Machine-learning estimates, not calculations

When the nearest-neighbour pair of substitutional Sc on the Hf site and the V_Hf defect in Hf0.5Zr0.5O2 in hafnia's polar orthorhombic form, with Hf and Zr in alternate (001) planes is calculated with surrogate HSE06 (remark: shallow levels aren't counted), the (-1/-2) level measured from the valence band maximum is 1.83 eV. We ran ML-estimated HSE06 on Ca in place of one Zn atom paired with Mg on the Zn site in wurtzite ZnO (P63mc) and found that its binding energy (positive if they attract) (between neutral defects) is -0.02 eV. When a nearest-neighbor pair of interstitial iron and titanium in place of one hafnium atom in monoclinic HfO2 (P21/c) is calculated with estimated HSE06, the binding energy (attraction positive) for Ti_Hf(0) + Fe_i(+2) → Ti_Hf–Fe_i(+2) is 0.54 eV. We ran ML-predicted HSE06 on the nearest-neighbour pair of the Te-on-O substitution and the Ga_O substitutional defect in corundum (Al2O3) and found that its binding energy (attraction positive) for Ga_O(+3) + Te_O(+2) → Ga_O–Te_O(+5) is 1.21 eV. When a complex of a C atom occupying a N site and Y on the Ga site in wurtzite GaN (P63mc) is calculated with surrogate HSE06, the binding energy (positive if they attract) (Fermi level at mid-gap) is -0.43 eV. We ran ML-predicted HSE06 on Al on Si's site next to Sb on Si's site in Si2N2O (Cmc21) (remark: shallow levels aren't counted) and found that its 0/-2 level relative to the VBM is 4.61 eV. We ran estimated HSE06 on H at an interstitial site with the N interstitial as its nearest neighbour in wurtzite AlN and found that its binding energy (Fermi level at mid-gap) is 2.5 eV. When the interstitial W atom with charge +2 in C (Fd-3m) (diamond-cubic) is calculated with estimated r2SCAN, the kinetic barrier to long-range diffusion is 3.06 eV. When a complex of a Be interstitial and interstitial O in β-Si3N4 is calculated with ML-estimated HSE06 (remark: shallow levels aren't counted), the transition level above valence band (0/-2) is 4.86 eV. When Mn_Ti bound to a nearest-neighbour Ti vacancy, q = -1 in TiO2 (I41/amd) (anatase) is calculated with estimated r2SCAN, the hopping barrier for long-range diffusion is 2.5 eV. When a nearest-neighbor pair of a copper interstitial and carbon at a silicon site in 3C-SiC (F-43m) is calculated with ML-predicted HSE06, the fixed-charge binding energy (q = +1) is 0.77 eV. When a H_i interstitial beside C on the Ga site in zinc-blende GaAs is calculated with surrogate HSE06, the binding energy in the neutral charge state is 2.87 eV. We ran ML-predicted HSE06 on the nearest-neighbour configuration of the W-on-Zr substitution and the Nb-on-Zr substitution in monoclinic ZrO2 (P21/c) (remark: shallow levels aren't counted) and found that its (0/-1) level measured from the valence band maximum is 4.42 eV. When tin on the yttrium site beside silicon on the yttrium site in cubic Y2O3 (Ia-3) is calculated with surrogate HSE06, the energy lowering upon pairing, Si_Y(-1) + Sn_Y(-2) → Si_Y–Sn_Y(-3) is 0.47 eV. When Na substituting for Zn adjacent to the B-on-Ga substitution in InGaZnO4 (P2/m) (an ordered alloy) is calculated with surrogate HSE06, the pair binding energy (B_Ga(+1) + Na_Zn(0) → B_Ga–Na_Zn(+1)) is 0.8 eV. When the first-neighbour pair formed by Br at a site normally held by O and Br on the O sublattice in low quartz (SiO2) is calculated with ML-predicted HSE06, the binding energy (positive if they attract) (between neutral defects) is 2.31 eV. We ran estimated HSE06 on Cd at a site normally held by Mg paired with one Ni atom in place of a host Mg atom at nearest-neighbour distance in rock-salt MgO and found that its fixed-charge binding energy for Cd_Mg(0) + Ni_Mg(-1) → Cd_Mg–Ni_Mg(-1) is 0.19 eV. When the nearest-neighbour pair of a vacancy on the O sublattice and substitutional Ti on the Si site in zircon, ZrSiO4 is calculated with ML-estimated HSE06, the pair binding energy (Ti_Si(-1) + v_O(-1) → Ti_Si–v_O(-2)) is 0.95 eV. We ran ML-HSE06 on a pair made of a vanadium interstitial and a Hf atom occupying an In lattice site in bixbyite indium oxide (Ia-3) (remark: shallow levels aren't counted) and found that its transition level above valence band (+3/+2) is 1.98 eV. When the nearest-neighbour configuration of Ta on the Si sublattice and one Na atom in an interstitial position in diamond cubic Si (Fd-3m) is calculated with estimated HSE06, the energy lowering upon pairing, Ta_Si(+1) + Na_i(+1) → Ta_Si–Na_i(+2) is -0.18 eV. When the Lu_Mo-F_i pair in molybdenite (MoS2) (P63/mmc) is calculated with ML-HSE06 (remark: shallow levels aren't counted), the ε(-1/-2) measured down from the conduction band edge is 1.1 eV. We ran ML-HSE06 on As on O's site next to interstitial H in β-Ga2O3 (remark: shallow levels aren't counted) and found that its +4/+2 charge-state transition energy above the VBM is 1.35 eV. When the La_W–V_W complex in W (Im-3m) (bcc) is calculated with ML-predicted r2SCAN, the hopping barrier for long-range diffusion is 2.31 eV. When one Na atom in an interstitial position as a nearest neighbour of a single Cl atom replacing Se in bulk 2H-WSe2 is calculated with surrogate HSE06 (remark: shallow levels aren't counted), the thermodynamic charge transition level (+2/+1) from the valence band is 0.91 eV.